Estimates, from a fitted model

Columns: ML-estimated phonon thermal conductivity [W/(m K)]; ML-estimated temperature of fusion [K]; ML-estimated formation enthalpy [eV/atom]; ML-estimated room-temperature thermal conductivity [W/(cm K)]
ScGa3GeTe7 is 1.06 995 -0.59 0.0090
SrAgN is 3.00 1286 -0.40 0.0266
YNiAs is 5.3 1705 -1.11 0.092
Bi1.9Sb0.1TeI is 0.53 764 -0.27 0.0051
CsLiCdS2 is 1.62 1244 -1.24 0.0121